Machine-learning estimates, not calculations

compound; theory; remark; work of separation W_sep [J m-2]
Nb₃Sn(110) (Pm3̄n)/Mo₃B₂(110) (P4/mbm) interface; ML-estimated r2SCAN+rVV10; -; 6.24
Pd(001) on Si-ended Mo5Si3(110) (W5Si3 structure); ML-estimated r2SCAN+rVV10; this method has passed no lab check, and failed one on pairs that react; 4.12
Cmcm YSi(001) on Pm-3m CoAl(100); ML-estimated r2SCAN+rVV10; -; 4.16
YGe₃(010) (Cmcm)/Sn(100) (I4₁/amd) interface; ML-estimated r2SCAN+rVV10; -; 1.87
F-43m AlAs(110) on Pm-3m CsCl(110); ML-estimated r2SCAN+rVV10; -; 0.39
P63/mmc Hf3Al3C5(0001) on C2/m MgV2O6(001); ML-estimated r2SCAN+rVV10; this method failed a lab check: work of separation; 2.79
In(101) (I4/mmm)/CaNb₂O₆(010) (Pbcn) interface; ML-estimated r2SCAN+rVV10; this method failed a lab check: work of separation; 0.51
I41md NbAs(101) on Cmcm ZrTe5(021); ML-estimated r2SCAN+rVV10; -; 1.53
NdZn(111) (Pm3̄m)/TaB₂(101̄1) (P6/mmm) interface; ML-estimated r2SCAN+rVV10; -; 2.63
ScSi(001) (Cmcm)/Nb₂C(100) (Pnma) interface; ML-estimated r2SCAN+rVV10; -; 3.35
I41/amd Sn(100) on F-43m AlP(110); ML-estimated r2SCAN+rVV10; this method failed a lab check: work of separation; 0.72
AuZn(110) (Pm3̄m)/K₃Bi(101̄0) (P6₃/mmc) interface; ML-estimated r2SCAN+rVV10; this method failed a lab check: work of separation; 0.8
K₃OI(100) (Pm3̄m)/LiTa₃O₈(110) (C2/c) interface; ML-estimated r2SCAN+rVV10; -; 0.86
Cu₃Sn(100) (Pmmn)/KNbO₃(010) (Amm2) interface; ML-estimated r2SCAN+rVV10; this method failed a lab check: work of separation; 0.77
Pm-3m Sc3InN(100) on P4/nmm SnO(001); ML-estimated r2SCAN+rVV10; this method failed a lab check: work of separation; 0.82
PdCoO₂(011̄2) (R3̄m)/Ti₆O(0001) (P3̄1c) interface; ML-estimated r2SCAN+rVV10; -; 5.11